Learned estimates of DFT results for known or invented materials (not first-principles results)

Compound & Symmetry & Case & Method & Energy to exchange two nearby atoms [eV] \\
\hline
hexagonal GaTe & P63/mmc, No. 194 & single Ga ↔ Te site swap, charge: 0 & ML-r2SCAN meta-GGA & 3.19 \\
rhombohedral Ag3NbSe3S & R3m, No. 160 & single Ag ↔ Nb site swap, charge: 0 & ML-r2SCAN meta-GGA & 3.44 \\
monoclinic MnFeF6 & P2/c, No. 13 & single Mn ↔ Fe site swap, charge: 0 & ML-r2SCAN+U & 0.70 \\
cubic TiNiGe & F-43m, No. 216 & single Ni ↔ Ge site swap, charge: 0 & ML-r2SCAN meta-GGA & 3.30 \\
cubic PdAl & Pm-3m, No. 221 & single Al ↔ Pd site swap, charge: 0 & ML-r2SCAN meta-GGA & 2.11 \\
monoclinic SrCaGa & C2/m, No. 12 & single Ga ↔ Ca site swap, charge: 0 & ML-r2SCAN meta-GGA & 1.49 \\
trigonal CaMgSnPbCl8 & P3121, No. 152 & single Sn ↔ Ca site swap, charge: 0 & ML-r2SCAN+rVV10 & -0.05 \\
orthorhombic Ag2Sn & Pnma, No. 62 & single Ag ↔ Sn site swap, charge: 0 & ML-r2SCAN meta-GGA & 0.37 \\
orthorhombic Li5BiO & P212121, No. 19 & single Li ↔ Bi site swap, charge: 0 & ML-r2SCAN+U & 3.63 \\
orthorhombic CaCdW2O6 & Pnma, No. 62 & single Ca ↔ W site swap, charge: 0 & ML-r2SCAN+U & 2.88 \\
Li4Al3Ge3O12F & P-43n & Al and Ge on each other's sites, charge: 0 & ML-r2SCAN meta-GGA & 0.90 \\
tetragonal RaZnPF & P4/nmm, No. 129 & single Ra ↔ Zn site swap, charge: 0 & ML-r2SCAN meta-GGA & 5.66 \\
cubic NbCu7 & Fm-3m, No. 225 & single Cu ↔ Nb site swap, charge: 0 & ML-r2SCAN meta-GGA & 0.27 \\
Y2MgMnO6 & C2/m & Y and Mn on each other's sites, charge: 0 & ML-r2SCAN+U & 3.47 \\
hexagonal ZrNbC2 & P63mc, No. 186 & single Nb ↔ Zr site swap, charge: 0 & ML-r2SCAN meta-GGA & -0.09 \\
hexagonal SrAg5 & P6/mmm, No. 191 & single Ag ↔ Sr site swap, charge: 0 & ML-r2SCAN meta-GGA & 2.19 \\
rhombohedral Ge3Cu2O6 & R-3c, No. 167 & single Cu ↔ Ge site swap, charge: 0 & ML-r2SCAN+U & 1.65 \\
rhombohedral Bi2Ge3Se6 & R-3m, No. 166 & single Ge ↔ Bi site swap, charge: 0 & ML-r2SCAN meta-GGA & 0.14 \\
cubic SrPtTe & P213, No. 198 & single Pt ↔ Sr site swap, charge: 0 & ML-r2SCAN meta-GGA & 4.66 \\
rhombohedral Mn3BMo3N5 & R-3, No. 148 & single Mn ↔ B site swap, charge: 0 & ML-r2SCAN meta-GGA & 2.86 \\
orthorhombic PbSn3Te4 & Cmmm, No. 65 & single Pb ↔ Sn site swap, charge: 0 & ML-r2SCAN+rVV10 & -0.05 \\
Sc18CdGe2S9 & P2/c & Ge and Sc on each other's sites, charge: 0 & ML-r2SCAN meta-GGA & 3.86 \\
monoclinic Zn2Sn2SbAs3 & C2, No. 5 & single As ↔ Sb site swap, charge: 0 & ML-r2SCAN+rVV10 & -0.08 \\
cubic LiSc4AlS8 & F-43m, No. 216 & single Sc ↔ Li site swap, charge: 0 & ML-r2SCAN meta-GGA & 1.24 \\
tetragonal HfVGe & P4/nmm, No. 129 & single V ↔ Hf site swap, charge: 0 & ML-r2SCAN meta-GGA & 2.13 \\
monoclinic MgSiAsN & Cc, No. 9 & single Mg ↔ Si site swap, charge: 0 & ML-r2SCAN meta-GGA & 2.25 \\
tetragonal Fe3PdN & P-4m2, No. 115 & single Fe ↔ Pd site swap, charge: 0 & ML-r2SCAN meta-GGA & 1.20 \\
rhombohedral KSn2(PO4)3 & R-3, No. 148 & single K ↔ P site swap, charge: 0 & ML-r2SCAN meta-GGA & 7.87 \\
monoclinic GdUTl3O9 & C2/c, No. 15 & single U ↔ Tl site swap, charge: 0 & ML-r2SCAN meta-GGA & 1.27 \\
hexagonal Li5Al3 & P63/mcm, No. 193 & single Al ↔ Li site swap, charge: 0 & ML-r2SCAN meta-GGA & 0.61 \\
NaZr10N7O3 & P4mm & N and O on each other's sites, charge: 0 & ML-r2SCAN meta-GGA & -0.36 \\
hexagonal Y3Mg3CrAu2 & P-62m, No. 189 & single Au ↔ Cr site swap, charge: 0 & ML-r2SCAN meta-GGA & 0.19 \\